amorphous B0.7Al0.3O1.5 on monolayer WSe2
functional: ML-r2SCAN with hybrid band edges
remark: a learned potential made the glass; this method failed a lab check
CBO (B₀.₇Al₀.₃O₁.₅ relative to WSe₂): 2.3 eV

a-SiZrO₄/Ge heterojunction
functional: ML-r2SCAN with hybrid band edges
remark: a learned potential made the glass; this method failed a lab check
CBO (SiZrO₄ relative to Ge): 3.1 eV

a-Tm₀.₅Zn₀.₅O₀.₉₁N₀.₂₃/Ge heterojunction
functional: ML-r2SCAN with hybrid band edges
remark: a learned potential made the glass; this method failed a lab check; 4f levels left out
CBO (Tm₀.₅Zn₀.₅O₀.₉₁N₀.₂₃ relative to Ge): 1.3 eV

amorphous Ti0.9Zr0.1O2 on GaSb
functional: ML-r2SCAN with hybrid band edges
remark: a learned potential made the glass; this method failed a lab check
CBO (Ti₀.₉Zr₀.₁O₂ relative to GaSb): 0.8 eV

amorphous AlInSe3 on Ge
functional: ML-r2SCAN with hybrid band edges
remark: a learned potential made the glass; this method failed a lab check
CBO (AlInSe₃ relative to Ge): 1.2 eV

a-PTaO₅/Ge heterojunction
functional: ML-r2SCAN with hybrid band edges
remark: a learned potential made the glass; this method failed a lab check
CBO (PTaO₅ relative to Ge): 2.1 eV

a-HfN₂/AlGaAs₂ heterojunction
functional: ML-r2SCAN with hybrid band edges
remark: a learned potential made the glass; this method failed a lab check
CBO (HfN₂ relative to AlGaAs₂): 0.0 eV

a-Hf₀.₈Al₀.₂O₁.₉/Si heterojunction
functional: ML-r2SCAN with hybrid band edges, after melting in r2SCAN
remark: this method failed a lab check
CBO (Hf₀.₈Al₀.₂O₁.₉ relative to Si): 1.6 eV

amorphous Hf0.8Nd0.2O1.9 on 4H-SiC
functional: ML-r2SCAN with hybrid band edges
remark: a learned potential made the glass; this method failed a lab check; 4f levels left out
CBO (Hf₀.₈Nd₀.₂O₁.₉ relative to 4H-SiC): 0.7 eV

a-La₀.₅Sc₀.₅O₁.₂₉P₀.₁₄/4H-SiC heterojunction
functional: ML-r2SCAN with hybrid band edges
remark: a learned potential made the glass; this method failed a lab check
CBO (La₀.₅Sc₀.₅O₁.₂₉P₀.₁₄ relative to 4H-SiC): 0.4 eV

a-B₀.₉Y₀.₁O₁.₅/GaN heterojunction
functional: ML-r2SCAN with hybrid band edges
remark: a learned potential made the glass; this method failed a lab check
CBO (B₀.₉Y₀.₁O₁.₅ relative to GaN): 4.3 eV

a-Ti₀.₉Ga₀.₁O₁.₉₅/ML MoSe₂ heterojunction
functional: ML-r2SCAN with hybrid band edges
remark: a learned potential made the glass; this method failed a lab check
CBO (Ti₀.₉Ga₀.₁O₁.₉₅ relative to MoSe₂): 0.1 eV